crystal; space group; theory; unscreened Drude plasma frequency ħω_p [eV]
Au6RuNd2; C2/m; ML-r²SCAN; 3.35
SrPtNiHg2; P21/m; ML-r2SCAN+rVV10; 3.65
Pt7Ag10Sr2; Amm2; ML-r²SCAN; 3.89
La2Ni3B2Ru2Rh; Cmm2; ML-r²SCAN; 2.84
BaAg2SiAs; I4mm; ML-r²SCAN; 4.07
Al7ZnHf2; P-4m2; ML-r²SCAN; 4.35
Pt5Sr2Si4; Fmmm; ML-r²SCAN; 4.09
CuS2Sn; C2/c; ML-r²SCAN; 2.68
Ir8Re3AlNbSr; I4mm; ML-r²SCAN; 3.73
GaMoRhSc; F-43m; ML-r²SCAN; 1.73
Y4AsTe3; Cmmm; ML-r2SCAN+rVV10; 3.37
Sc6Pd2Cu; Immm; ML-r²SCAN; 1.65
Na2Mg2Sr; I4/mmm; ML-r²SCAN; 5.14
Al7Ag5Sr; Imm2; ML-r²SCAN; 4.80
Sn4Mg2Sc3; C2/m; ML-r²SCAN; 2.78
Ni2MgP; P-421m; ML-r²SCAN; 2.67
BaNbBi16; P4/mmm; ML-r²SCAN; 2.73
Ag2Mg2Y; I4/mmm; ML-r²SCAN; 6.12
Y2RhSb; P21/m; ML-r²SCAN; 1.76
Zn3Ga; I4/mmm; ML-r²SCAN; 10.28
GaInSrBa; R3m; ML-r2SCAN+rVV10; 1.56
Mo3Al4Ge2; C2; ML-r²SCAN; 2.57
Ir12In9Zr2HfLa6; P2/m; ML-r²SCAN; 2.82
GaRhAl; P63/mmc; ML-r²SCAN; 6.45
NiB2IrO6; Pm; ML-r²SCAN; 0.98
Pd3BaSi5; C2/m; ML-r²SCAN; 3.41
RhSe2; P-3m1; ML-r2SCAN+rVV10; 4.75
Ir2CuCo2Fe3Sc4; Pmmm; ML-r²SCAN; 3.02
PdZr2H2; I4/mmm; ML-r²SCAN; 4.92
MgPd4Bi4; I4/mmm; ML-r²SCAN; 4.89
Rh3Ag6Ga9Sc11Mg10; R3m; ML-r²SCAN; 2.34
Co2Sn; P63/mmc; ML-r²SCAN; 3.27